Estimated by a model fitted to DFT

At the ML-predicted r2SCAN+rVV10 level, the monoclinic Cu6Sn5(001)/cubic TmAu(110) interface shows a work of separation of 2.22 J/m². At the ML-predicted r2SCAN+rVV10 level, the orthorhombic CoB(001)/cubic TbMg(100) interface shows a work of separation of 3.83 J/m². At the ML-predicted r2SCAN+rVV10 level, P42/nmc HfO2(101) on P-3m1 CaMg2N2(0001) shows a work of separation of 1.77 J/m². At the ML-predicted r2SCAN+rVV10 level, the hexagonal WS2(0001)/trigonal CaO2H2(0001) interface shows a work of separation of 0.28 J/m². According to ML-predicted r2SCAN+rVV10, the Fe(110)–NbSi2(11−21) interface (remark: this method has passed no lab check, and failed one on pairs that react) has a work of separation of 4.06 J/m². At the ML-predicted r2SCAN+rVV10 level, C2/m TiO(001) on Fm-3m YH2(110) shows a work of separation of 2.03 J/m². According to ML-predicted r2SCAN+rVV10, the hexagonal Pt2Ge(10-10)/orthorhombic Sr3SiO(100) interface (remark: this method failed a lab check: work of separation) has a work of separation of 2.33 J/m². At the ML-predicted r2SCAN+rVV10 level, the orthorhombic KAuO2(010)/trigonal BaZnO2(01-12) interface shows a work of separation of 0.45 J/m².